Estimates, from a fitted model

Each compound, then its ML-estimated band gap [electron volts]
OsSiSe 1.2
LaEuS3 1.5
Mn0.45Zn0.55GeSb2 0.48
SnP2Se6 1.6
Li3GaS3 (No. 14) 3.9
Cs2Be3S4 4.3
Pd0.97Eu0.03O (No. 131) 0.78
Y2GdTe4Cl 1.1
Cs3Ca2Pb3Br3O14 3.4
Rb2SnBr2.5Cl3.5 3.5
Pb0.08Zr0.92NCl 2.6
CsZn2BCl2O3 6.3
ZnCd3(SCl2)2 3.3
Hf2SnS6 1.8
Xe0.95Si0.05 (No. 225) 7.8
BaCdSO 2.9
IrGe3As2.9Si0.1 0.8
MnRu2O4 1.2
Ba3Gd1.9Y0.1P4S16 3.4
Na3POSe3 2.9
CaHo2O4 5.5
Ta4Te9Br4O (No. 15) 0.49
NdHO2 5.1
Ce(CuS)3 1.3